Estimated by a model fitted to DFT

Pb(001) on PbWO4(101) was studied in ML-predicted r2SCAN+rVV10 (remark: this method failed a lab check: a work of adhesion's change between two substrates), where its work of separation equals 0.4 J/m².
Within ML-predicted r2SCAN+rVV10, TmIn3(110) on a Mo3Ga(100) substrate is found to have a work of separation of 3.04 J/m².
YB12(110) on a FeRh(110) substrate was studied in ML-predicted r2SCAN+rVV10, where its work of separation equals 4.59 J/m².
ZnSnSb2(110) on an AlSb(110) substrate was studied in ML-predicted r2SCAN+rVV10, where its work of separation equals 1.43 J/m².
Within ML-predicted r2SCAN+rVV10, I-42d CuAlS2(110) on Pn-3m Cu2O(110) is found to have a work of separation of 1.41 J/m².
HoS(100) on a CdAs2(100) substrate was studied in ML-predicted r2SCAN+rVV10 (remark: this method failed a lab check: work of separation), where its work of separation equals 1.05 J/m².
Hf(10-10) on a SrSi6N8(100) substrate was studied in ML-predicted r2SCAN+rVV10 (remark: this method failed a lab check: work of separation), where its work of separation equals 4.34 J/m².
Within ML-predicted r2SCAN+rVV10, HoTe(100) on a TiSe2(0001) substrate is found to have a work of separation of 0.91 J/m².
Within ML-predicted r2SCAN+rVV10, LaNi2(100) on a FeNi(001) substrate is found to have a work of separation of 3.61 J/m².
P-3m1 Cs2PtC2(10-10) on P-3m1 CaZn2P2(10-11) was studied in ML-predicted r2SCAN+rVV10, where its work of separation equals 0.28 J/m².
Within ML-predicted r2SCAN+rVV10, Co2B(110) on an AgScSe2(10-12) substrate (remark: this method failed a lab check: work of separation) is found to have a work of separation of 2.22 J/m².
Within ML-predicted r2SCAN+rVV10, Au(110) on a Hf5Al3N(10-11) substrate is found to have a work of separation of 3.94 J/m².
Within ML-predicted r2SCAN+rVV10, bcc W(110) on a cubic ZnS(100) substrate (remark: this method failed a lab check: work of separation) is found to have a work of separation of 2.44 J/m².
Im-3m Na(100) on I4/mcm V5Si3(100) was studied in ML-predicted r2SCAN+rVV10, where its work of separation equals 1.39 J/m².
Within ML-predicted r2SCAN+rVV10, P6/mmm TiB2(0001) on Fm-3m SrF2(111) (remark: this method failed a lab check: work of separation) is found to have a work of separation of 0.89 J/m².
Within ML-predicted r2SCAN+rVV10, PrHg(110) on a RbHoO2(0001) substrate (remark: this method failed a lab check: work of separation) is found to have a work of separation of 0.28 J/m².